Surrogate-model predictions

baddeleyite-type hafnia, Sr(Hf)–P(O) pair / ML-hybrid DFT (HSE06) / Eb for neutral defects (positive means attraction) 4.2 eV
wurtzite aluminum nitride (P6₃mc, No. 186), Naᵢ–Va(N) pair / ML-predicted hybrid DFT (HSE06) (remark: shallow levels aren't counted) / (1+/0) level relative to the valence band maximum 3.63 eV
diamond cubic silicon (Fd-3m, No. 227), Oᵢ–Feᵢ pair / ML-hybrid DFT (HSE06) / Eb for neutral defects (positive means attraction) 0.43 eV
hexagonal gallium nitride, Y(Ga)–Be(Ga) pair / ML-hybrid DFT (HSE06) / Eb for (Be(Ga)-Y(Ga))′ formed from Be(Ga)′ + Y(Ga)× (positive means attraction) 0.2 eV
α-quartz silica (P3₂21, No. 154), Hᵢ–As(O) pair / ML-estimated hybrid DFT (HSE06) (remark: shallow levels aren't counted) / (0/2-) level relative to the valence band maximum 6.9 eV
alpha-Al2O3 (R-3c), F on O's site next to Li on Al's site / estimated hybrid DFT (HSE06) (remark: shallow levels aren't counted) / (0/1-) level relative to the valence band maximum 1.14 eV
4H-silicon carbide (P6₃mc, No. 186), Zn(Si)–P(C) pair / surrogate hybrid DFT (HSE06) / Eb for (P(C)-Zn(Si))′ formed from P(C)• + Zn(Si)′′ (positive means attraction) 1.32 eV
beta-Ga2O3 (C2/m), As on Ga's site next to interstitial Li / ML-hybrid DFT (HSE06) / Eb for (As(Ga)-Liᵢ)••• formed from As(Ga)•• + Liᵢ• (positive means attraction) -0.63 eV
hafnium silicate (I4₁/amd, No. 141), Na(Hf)–C(O) pair / estimated hybrid DFT (HSE06) (remark: shallow levels aren't counted) / (1-/2-) level's depth below the conduction band minimum 3.03 eV
rutile SnO2 (P42/mnm), C on O's site next to W on Sn's site / surrogate hybrid DFT (HSE06) / Eb for neutral defects (positive means attraction) 2.58 eV
zinc-blende Si₀.₅Ge₀.₅, P(Si)–Mg(Ge) pair, ordered alloy structure / surrogate hybrid DFT (HSE06) / Eb for (Mg(Ge)-P(Si))′ formed from Mg(Ge)′′ + P(Si)• (positive means attraction) 1.23 eV
In2O3 (Ia-3), N migration by the interstitial mechanism, bixbyite, charge +1 / ML-hybrid DFT (HSE06) / migration barrier 1.94 eV
MgO (Fm-3m), N on O's site next to interstitial Be / surrogate hybrid DFT (HSE06) (remark: shallow levels aren't counted) / (1+/1-) level relative to the valence band maximum 6.28 eV
germanium-I, Kᵢ–Si(Ge) pair / ML-predicted hybrid DFT (HSE06) / Eb for n-type limit, EF = Ec (positive means attraction) 0.03 eV
rhombohedral yttrium oxyfluoride, vacancy-assisted diffusion of substitutional P on Y sites, charge state -1 / estimated DFT (r2SCAN) / migration barrier 3.14 eV
wurtzite zinc oxide, Crᵢ–Si(Zn) pair / ML-predicted hybrid DFT (HSE06) / Eb for (Si(Zn)-Crᵢ)• formed from Si(Zn)•• + Crᵢ× + e⁻ (positive means attraction) 0.19 eV
ordered Hf₀.₅Zr₀.₅O₂ (Pc, No. 7), Zn(Hf)–C(Hf) pair, ordered alloy structure / ML-estimated hybrid DFT (HSE06) (remark: shallow levels aren't counted) / (1-/2-) level relative to the valence band maximum 1.45 eV
hexagonal lanthana, Sc(La)–Cl(O) pair / ML-hybrid DFT (HSE06) / Eb for (Cl(O)-Sc(La))′ formed from Cl(O)× + Sc(La)′ (positive means attraction) 0.73 eV
rhombohedral lithium tantalate, migration of the Hf interstitial, charge state +4 / ML-predicted hybrid DFT (HSE06) / migration barrier 3 eV
monoclinic ZrO2 (P21/c), Ag on Zr's site next to Cl on O's site / ML-estimated hybrid DFT (HSE06) (remark: shallow levels aren't counted) / (1+/0) level relative to the valence band maximum 0.76 eV
bixbyite scandia, migration of the F interstitial, charge state -1 / estimated hybrid DFT (HSE06) / migration barrier 1.49 eV
carbon (Fd-3m, No. 227), Clᵢ–Ge(C) pair / estimated hybrid DFT (HSE06) (remark: shallow levels aren't counted) / (1+/0) level relative to the valence band maximum 2.88 eV
zinc-blende ZnSe, vacancy-assisted diffusion of substitutional C on Se sites, charge state +2 / estimated DFT (r2SCAN) / migration barrier 1.73 eV
IGZO (P2/m, No. 10), Y(Zn)–Sn(In) pair, ordered alloy structure / ML-estimated hybrid DFT (HSE06) / Eb for (Sn(In)-Y(Zn))•• formed from Sn(In)• + Y(Zn)• (positive means attraction) -0.25 eV
cubic boron arsenide, Oᵢ–Mg(B) pair / ML-hybrid DFT (HSE06) (remark: shallow levels aren't counted) / (0/1-) level relative to the valence band maximum 0.11 eV